Compound, Space group, Case, Method, Remark, Result
Cd2TiZrO6, P21/c, (101) surface, ML-DFT (r2SCAN), -, γ_surf 1.19 J/m2
bilayer of NbN(NH)2, -, -, ML-r2SCAN+rVV10, this method failed a lab check, work of separation W_sep 0.532 J/m2
InAu3F12, Cc, -, ML-hybrid DFT (HSE06), -, predicted E_gap 3.95 eV
crystalline Ni3NbN4 deposited on a-ZrO2, -, -, ML-DFT (r2SCAN), a learned potential made the glass; this method failed a lab check, EWF 4.12 eV